Estimates, from a fitted model

# ML-estimated volume per atom [Å³]; ML-estimated highest Raman-active frequency [cm⁻¹]; ML-estimated characteristic Debye temperature [K]; ML-estimated bulk modulus [gigapascals]; ML-estimated fusion temperature [kelvins]
Ga3S3I | 25.5, 422, 222, 28.1, 1100
CsLaTa2S7 | 25.9, 452, 204, 33.3, 1400
KPb2Ir2O6F | 14.94, 703, 233, 84, 1200
Na3CaV4RuO14 | 13.70, 941, 412, 64, 1200
Al3B6H7Pb2S6 (P21/c, No. 14) | 16.25, 2577, 252, 21.9, 800
Ca3Ti2O7 | 11.87, 789, 611, 155, 2100
Pnma HfSnO3 | 16.00, 685, 298, 43.5, 1600
Rb0.92Na0.08O3 | 18.25, 1157, 207, 18.6, 580